Q: What does ML-DFT-r2SCAN give for Ba3Ca2Y3Ga5Ir2 (P-6)?
A: The ωp is 2.01 eV.

Q: What does ML-DFT-r2SCAN give for the Na2AgPS4(101) surface (I-42m)?
A: The ionization potential is 4.43 eV.

Task: estimate the ML-DFT-r2SCAN result for AgRh2SnP (P4/nmm).
Answer: ωp 3.67 eV

Task: estimate the ML-DFT-r2SCAN result for a neutral Al vacancy in Sc2AuAl (Fm-3m) (Al-rich).
Answer: defect formation energy 1.58 eV

Q: What does ML-r²SCAN with hybrid band edges give for SiGe with a Pr2Zr2O7 overlayer (remark: a learned potential made the glass; this method failed a lab check; 4f levels left out)?
A: The conduction band step from SiGe to Pr2Zr2O7 is 2.02 eV.

Task: estimate the ML-r²SCAN with HSE06 band edges result for Ge(001) covered by TaIr (remark: this method failed a lab check).
Answer: n-SBH 0.53 eV

Task: estimate the ML-HSE06 + SOC result for AlGaP (Al content 18.75%)/GaAs, (001) orientation, at the in-plane lattice constant of GaP (remark: this method failed a lab check).
Answer: conduction band step from Al0.1875Ga0.8125P to GaAs 0.02 eV

Q: What does ML-DFT-r2SCAN give for Si(110) covered by Ni, with Ca segregated at the interface?
A: The interfacial energy γ is -1.17 J m-2.

Task: estimate the ML-DFT-PBEsol result for Y6ZrIn3Ni25Sn (Pmm2).
Answer: formation energy from the elements -0.37 eV/atom

Task: estimate the ML model of the study of a defect (r²SCAN+rVV10, against HSE06's band edges) result for interstitial Br in Si2Se (Cmcm) (remark: further charges may be stable).
Answer: energy of formation of the defect with the Fermi energy at the gap centre, in the growth limit that favours it 2.64 eV

Task: estimate the ML-r²SCAN, quasi-harmonic to first order result for Sc2Ti2N3 (C2/m).
Answer: direction-averaged linear expansion coefficient αL(300 K) computed with the r2SCAN functional 6.7 10⁻⁶/K

Q: What does ML-DFT-r2SCAN give for Hf8Cu5Pb2 (I4/mmm)?
A: The ωp is 2.72 eV.